Surrogate-model predictions for real and hypothetical materials (not calculations).

[ML-r²SCAN+rVV10] Ba2Bi4Pd3Rh4(001) slab (space group P42/nmc): vacuum work function = 2.09 eV
[ML-r²SCAN] Sc3Cu4Si4(114) slab (space group Immm): vacuum work function = 4.26 eV